# Machine-learning estimates for real and hypothetical materials

Calculations on RaSr5O6 [C2/m, monoclinic] with ML-r²SCAN yield a predicted band gap of 3.36 eV.